Machine-learning estimates, not calculations

Q: What does surrogate HSE06 give for a defect pair of N in an interstitial position and a N atom occupying an O lattice site in α-quartz silicon(IV) oxide (remark: shallow levels aren't counted)?
A: The charge-state transition level (+2/+1) referenced to the VBM is 0.7 eV.

Q: What does ML-HSE06 give for a defect pair of Cu in an interstitial position and a W atom occupying a Hf lattice site in monoclinic hafnium(IV) oxide (P21/c, #14) (remark: shallow levels aren't counted)?
A: The charge-state transition level (+4/+3) referenced to the VBM is 1.73 eV.

Q: What does ML-estimated HSE06 give for S on O's site next to Zr on Al's site in α-Al2O3 (R-3c) (remark: shallow levels aren't counted)?
A: The charge-state transition level (+5/+3) referenced to the VBM is 0.2 eV.

Task: estimate the surrogate HSE06 result for a defect pair of a Se atom occupying an O lattice site and a Be atom occupying an In lattice site in monoclinic indium gallium zinc oxide (InGaZnO4) (P2/m, #10) (ordered mixed crystal) (remark: shallow levels aren't counted).
Answer: charge-state transition level (+3/+1) referenced to the VBM 0.98 eV

Q: What does ML-HSE06 give for Nb on Zr's site next to interstitial Na in monoclinic ZrO2 (P21/c) (remark: shallow levels aren't counted)?
A: The charge-state transition level (+1/0) referenced to the VBM is 4.14 eV.

Q: What does surrogate HSE06 give for a defect pair of a Sc atom occupying an Al lattice site and a La atom occupying an Al lattice site in aluminium nitride (AlN) (remark: shallow levels aren't counted)?
A: The charge-state transition level (+1/0) referenced to the VBM is 0.58 eV.

Task: estimate the estimated HSE06 result for a defect pair of Fe in an interstitial position and Cl in an interstitial position in 4H-carborundum (P63mc, #186) (remark: shallow levels aren't counted).
Answer: charge-state transition level (+1/0) referenced to the VBM 2.25 eV

Task: estimate the estimated HSE06 result for a defect pair of a Sr atom occupying a Ga lattice site and a Si atom occupying a Ga lattice site in β-gallium sesquioxide (remark: shallow levels aren't counted).
Answer: charge-state transition level (+1/0) referenced to the VBM 0.68 eV

Task: estimate the ML-predicted HSE06 result for interstitial Be next to interstitial Be in wurtzite GaN (P63mc) (remark: shallow levels aren't counted).
Answer: charge-state transition level (+2/+1) referenced to the VBM 3.04 eV

Task: estimate the surrogate HSE06 result for Sc on Zr's site next to Ta on Zr's site in HfZrO4 (Pc) (an ordered alloy) (remark: shallow levels aren't counted).
Answer: charge-state transition level (+1/0) referenced to the VBM 0.57 eV